Compound  Symmetry  Case  Theory  Remark  Result
a-Li0.46B0.34P0.2O1.24  -  -  ML-r²SCAN  a learned potential made the glass  low-frequency dielectric constant 5.8
ordered Mg0.9375Zn0.0625O  #123  -  ML-r²SCAN  -  effective mass of holes 2.0 m_e
interface between K(110) and PbWO4(101)  -  -  ML-r2SCAN+rVV10  this method failed a lab check  ideal work of separation (W_sep) 0.6 J/m^2
interface between Li(110) and layered boron nitride-type BN(0001)  -  -  ML-r2SCAN+rVV10 with HSE06 band edges  -  Schottky barrier to the conduction band 1.6 eV
PrTeI  #62  (110) surface plane, from the bulk band edges  ML-r2SCAN+rVV10  4f levels left out  ionization potential 5.6 eV
MoSe2  P63/mmc  Ta on Mo's site  ML-r2SCAN+rVV10 with HSE06 band edges  further charges may be stable  acceptor ionization energy (0/-) 0.1 eV
amorphous P24Ge15Se48Te13  -  -  an ML model of a learned potential  -  mass per unit volume 4.1 g/cm^3
LuPrSe3  #63  -  ML-r2SCAN+rVV10, without spin-orbit coupling, averaged at 300 K, over all directions  -  direction-averaged hole mass 0.5 m_e